Neural-network predictions for known or invented materials (not simulated directly)

- NaLiLaYGe2O8 (space group Pbcn): ML-DFT-r2SCAN static dielectric constant ε<sub>0</sub> 12.2
- MgAu2O3 (space group P6322), (10-10) surface: ML-DFT-r2SCAN surface energy 0.86 J m-2
- α-LiGaGeO<sub>4</sub>, Ga self-interstitial, at the defect's most favorable μ limit: ML-r2SCAN with HSE06 band edges (remark: further charges may be stable) formation energy with the Fermi level at midgap 1.25 eV
- amorphous Ti/Sc-doped HfO<sub>2</sub> (10 cation % Ti and 5 cation % Sc): ML-r2SCAN+rVV10 (remark: a learned potential made the glass) formation energy E<sub>f</sub> -3.70 eV atom⁻¹